Approximate values: calculated results with some random noise added.

For Te on As's site next to a vacancy of In in CuAu-I ordered InGaAs2 (P-4m2, an ordered alloy), the lowest energy found relative to the nearest pair (charge -2, 4.91 Å apart) expected from approximate r²SCAN is about 0.53 eV.
Approximate r²SCAN puts the free energy of segregation to grain boundaries for a solid solution of aluminum in molybdenum at a temperature of 650 K at about -0.52 eV.
Question: For interstitial H next to interstitial H in zinc-blende GaP (F-43m), what is the binding energy (positive if they attract) (between neutral defects) in approximate HSE? Answer: 3.16 eV.
The transition level above valence band (0/-1) for Ge on Si's site next to Sn on Si's site in α-quartz SiO2 (P3221), according to approximate r²SCAN, is about 4.81 eV.
For I41/amd Mo2N(001) on I4/mmm Cs2HgO2(001) (remark: this method failed a lab check: a barrier's change between two metals on one substrate), the approximate r2SCAN+rVV10 with HSE06 band edges electron barrier is 2.55 eV.
With exchange and correlation described by approximate HSE06+SOC, the shift of the electron barrier for B for Ge in the film (site 11, with 5 Ni and 2 Ge as neighbours) at a contact of amorphous Ni0.50Ge0.50 on Ge, sample 2 is about 0.19 eV.
System: Bi in place of As or P at the interface of In0.5Ga0.5As on InP(001) (0.72×10¹⁴ per cm²); functional: approximate r²SCAN; segregation energy (from the interior of InP): -0.08 eV.
For reference, the approximate HSE metastable transition level below conduction band (-1/-2) for the lanthanum–lanthanum complex (La_Zr–La_Zr) in hafnium zirconate (No. 7, ordered alloy phase) is about 5.1 eV.
The approximate r²SCAN prediction for the top of the highest hop in which the guest moves of diffusion of the F_O-V_O complex in anatase titanium(IV) oxide (q=+3) (remark: The guest and the vacancy have formal charges of one sign, so they may repel, and be kept together only by the definition; The lowest form's or the saddle's largest moves, in the smaller cell and then in HSE06, add up to over 0.8 Å, so HSE06's value is less sure) is about 0.6 eV.
